Calculated results with some random noise added

- ordered Hf₀.₅Zr₀.₅O₂ (Pc), (V_Zr + F_O) complex, alloy in an ordered configuration: approximate hybrid DFT (HSE06) (remark: the host may rearrange around F_O–v_Zr(0); F_O–v_Zr can rearrange into a lower defect; the host may rearrange around v_Zr(-1); v_Zr can rearrange into a lower defect) binding energy (positive if they attract) (F_O(+1) + v_Zr(-1) → F_O–v_Zr(0)) 0.4 eV
- 2H-MoS2 (P63/mmc), Cl on S's site next to Ti on Mo's site: approximate hybrid DFT (HSE06) binding energy (positive if they attract) (Cl_S(+1) + Ti_Mo(-1) → Cl_S–Ti_Mo(0)) 1.48 eV
- Cu₂O (Pn-3m), (V_O + V_Cu) complex: approximate hybrid DFT (HSE06) (remark: the host may rearrange around v_Cu(0)) binding energy (positive if they attract) (v_Cu(0) + v_O(0) → v_Cu–v_O(0)) -0.15 eV
- rutile (TiO₂), (V_O + Nb_Ti) complex: approximate hybrid DFT (HSE06) (remark: sensitive to the host's soft mode) binding energy (positive if they attract) (Nb_Ti(0) + v_O(0) → Nb_Ti–v_O(0)) -0.76 eV
- InGaZnO₄ (P2/m), (N_O + Al_Ga) complex, alloy in an ordered configuration: approximate hybrid DFT (HSE06) (remark: Al_Ga–N_O(+5) may not be converged; N_O(+5) may not be converged) binding energy (positive if they attract) (Fermi level at the valence band's top) -0.11 eV
- zinc-blende ZnS (F-43m), Al on Zn's site next to a vacancy of Zn: approximate hybrid DFT (HSE06) binding energy (positive if they attract) (Al_Zn(+1) + v_Zn(-2) → Al_Zn–v_Zn(-1)) 1.37 eV
- alpha-quartz SiO₂ (P3₂21), (Cuᵢ + Hf_Si) complex: approximate hybrid DFT (HSE06) binding energy (positive if they attract) (Hf_Si(0) + Cu_i(+2) → Hf_Si–Cu_i(+2)) -0.01 eV
- 4H-SiC (P6₃mc), (Ti_Si + Ga_Si) complex: approximate hybrid DFT (HSE06) binding energy (positive if they attract) (Ga_Si(0) + Ti_Si(0) → Ga_Si–Ti_Si(0)) -0.01 eV
- zircon-type HfSiO₄, (N_O + N_O) complex: approximate hybrid DFT (HSE06) binding energy (positive if they attract) (N_O(+1) + N_O(+1) → N_O–N_O(+2)) 3.04 eV
- monoclinic ZrO2 (P21/c), Ge on Zr's site next to Mg on Zr's site: approximate hybrid DFT (HSE06) binding energy (positive if they attract) (Fermi level at mid-gap) 0.71 eV
- diamond (C), (Sn_C + Be_C) complex: approximate hybrid DFT (HSE06) binding energy (positive if they attract) (Be_C(-2) + Sn_C(0) → Be_C–Sn_C(-2)) -1.3 eV
- diamond cubic Si (Fd-3m), Ge on Si's site next to interstitial Cl: approximate hybrid DFT (HSE06) binding energy (positive if they attract) (Fermi level at the valence band's top) 0.45 eV